Estimates, from a fitted model

ML-estimated workfunction of RbZrSeN at 300 K: -2.45 electronvolts